Machine-learning estimates, not calculations

Q: What does estimated r2SCAN+rVV10 give for a BiTi₈O₇(010) (Cmmm)/Tm(0001) (P6₃/mmc) junction?
A: The interfacial work of separation is 2.76 J/m².

Task: estimate the estimated r2SCAN+rVV10 result for a V(100) (Im3̄m)/ZnS(110) (F4̄3m) junction (remark: this method failed a lab check: work of separation).
Answer: interfacial work of separation 2.38 J/m²

Q: What does estimated r2SCAN+rVV10 give for an YH₂(111) (Fm3̄m)/LiGa(110) (Fd3̄m) junction?
A: The interfacial work of separation is 1.26 J/m².

Task: estimate the estimated r2SCAN+rVV10 result for P63/mcm Mn5Ge3(10-10) on Pnma Ni2Ge(100).
Answer: interfacial work of separation 2.62 J/m²

Task: estimate the estimated r2SCAN+rVV10 result for a SiO₂(011̄1) (P3₂21)/Ag₂GeO₃(001) (P2₁2₁2₁) junction.
Answer: interfacial work of separation 2.41 J/m²

Task: estimate the estimated r2SCAN+rVV10 result for a PtGe(011) (Pnma)/NbB(111) (Cmcm) junction.
Answer: interfacial work of separation 2.96 J/m²

Task: estimate the estimated r2SCAN+rVV10 result for an AlB₂(101̄2) (P6/mmm)/Ba₃P₄(110) (Fdd2) junction (remark: this method failed a lab check: work of separation).
Answer: interfacial work of separation 1.32 J/m²

Task: estimate the estimated r2SCAN+rVV10 result for P63/mmc Lu(0001) on Im-3m K(111).
Answer: interfacial work of separation 0.76 J/m²

Q: What does estimated r2SCAN+rVV10 give for a Zr₅Ge₃(0001) (P6₃/mcm)/AgScSe₂(0001) (P3̄m1) junction (remark: this method failed a lab check: work of separation)?
A: The interfacial work of separation is 2.51 J/m².

Q: What does estimated r2SCAN+rVV10 give for an Yb(110) (Fm3̄m)/MgAg(110) (Pm3̄m) junction?
A: The interfacial work of separation is 1.54 J/m².

Task: estimate the estimated r2SCAN+rVV10 result for a Pd(100) (Fm3̄m)/BaTiO₃(110) (P4mm) junction (remark: this method failed a lab check: work of separation).
Answer: interfacial work of separation 1.3 J/m²

Task: estimate the estimated r2SCAN+rVV10 result for P63/mmc Dy(0001) on Fm-3m Co2MnSn(111).
Answer: interfacial work of separation 3.84 J/m²

Q: What does estimated r2SCAN+rVV10 give for a KLaTe₂(101̄4) (R3̄m)/LaOF(100) (P4/nmm) junction?
A: The interfacial work of separation is 0.61 J/m².

Q: What does estimated r2SCAN+rVV10 give for a Pd₇Se₄(110) (P2₁2₁2)/KLaTe₂(101̄4) (R3̄m) junction (remark: this method failed a lab check: work of separation)?
A: The interfacial work of separation is 1.08 J/m².

Task: estimate the estimated r2SCAN+rVV10 result for a Sc₃InN(100) (Pm3̄m)/TiTc(100) (Pm3̄m) junction.
Answer: interfacial work of separation 5.01 J/m²

Q: What does estimated r2SCAN+rVV10 give for an YSi₂(112̄0) (P6/mmm)/Pd₂Ge(101̄0) (P6̄2m) junction?
A: The interfacial work of separation is 2.32 J/m².

Q: What does estimated r2SCAN+rVV10 give for a LaPb₃(100) (Pm3̄m)/SnO₂(100) (P4₂/mnm) junction (remark: this method failed a lab check: work of separation)?
A: The interfacial work of separation is 1.89 J/m².

Q: What does estimated r2SCAN+rVV10 give for a CoAl(111) (Pm3̄m)/PbI₂(0001) (P6₃mc) junction (remark: this method failed a lab check: work of separation)?
A: The interfacial work of separation is 1.06 J/m².

Task: estimate the estimated r2SCAN+rVV10 result for Fm-3m Ni(110) on I4/mmm Ba4Sb2O(001) (remark: this method failed a lab check: work of separation).
Answer: interfacial work of separation 1.77 J/m²

Q: What does estimated r2SCAN+rVV10 give for the Pt₃Sn(111)/CuAl2-type Ta₂Si(112) interface (remark: this method has passed no lab check, and failed one on pairs that react)?
A: The interfacial work of separation is 3.87 J/m².

Task: estimate the estimated r2SCAN+rVV10 result for a CoGe₂(201) (Cmce)/GdGaO₃(001) (Pnma) junction (remark: this method failed a lab check: work of separation).
Answer: interfacial work of separation 1.15 J/m²

Task: estimate the estimated r2SCAN+rVV10 result for a Ca₃SnO(100) (Pm3̄m)/InI(010) (Cmcm) junction.
Answer: interfacial work of separation 0.64 J/m²

Q: What does estimated r2SCAN+rVV10 give for the Ba(110)/W-ended CuAl2-type W₂B(001) interface (remark: this method has passed no lab check, and failed one on pairs that react)?
A: The interfacial work of separation is 2.1 J/m².

Q: What does estimated r2SCAN+rVV10 give for Pnma MoO3(100) on Fm-3m SnTe(110)?
A: The interfacial work of separation is 0.34 J/m².

Task: estimate the estimated r2SCAN+rVV10 result for Li(110) on SnO2(110) (rutile structure) (remark: this method failed a lab check: a work of adhesion's change between two substrates).
Answer: interfacial work of separation 2.66 J/m²

Q: What does estimated r2SCAN+rVV10 give for a TiSi₂(001) (Fddd)/La₄Ti₃O₁₂(0001) (R3̄) junction (remark: this method failed a lab check: work of separation)?
A: The interfacial work of separation is 1.06 J/m².

Task: estimate the estimated r2SCAN+rVV10 result for P42/mmc PtS(101) on P-3m1 CaMg2N2(10-11).
Answer: interfacial work of separation 1.28 J/m²

Q: What does estimated r2SCAN+rVV10 give for a Nb₃Te(110) (Pm3̄n)/Nb₃Si₂(100) (P4/mbm) junction?
A: The interfacial work of separation is 4.6 J/m².

Q: What does estimated r2SCAN+rVV10 give for a NiS(022̄1) (R3m)/Co₂FeAl(110) (Fm3̄m) junction?
A: The interfacial work of separation is 2.75 J/m².

Task: estimate the estimated r2SCAN+rVV10 result for a CoGa(110) (Pm3̄m)/PtSb(101̄1) (P6₃/mmc) junction.
Answer: interfacial work of separation 2.27 J/m²

Task: estimate the estimated r2SCAN+rVV10 result for a Hf(101̄1) (P6₃/mmc)/Na(100) (Im3̄m) junction.
Answer: interfacial work of separation 1.15 J/m²

Task: estimate the estimated r2SCAN+rVV10 result for a TiO(201̄) (C2/m)/Pb(111) (Fm3̄m) junction.
Answer: interfacial work of separation 1.33 J/m²